Surrogate-model predictions

compound & space group & case & functional & result \\
\hline
4H-SiC & P63mc & Ca on C's site next to S on C's site & estimated hybrid DFT (HSE06) & E_bind (positive means attraction) for Fermi energy at the conduction band edge 0.79 eV \\
wurtzite GaN & P63mc & Hf on Ga's site next to Mg on Ga's site & estimated hybrid DFT (HSE06) & E_bind (positive means attraction) for (Hf_Ga–Mg_Ga)⁰ from Hf_Ga⁺¹ + Mg_Ga⁻¹ 0.54 eV \\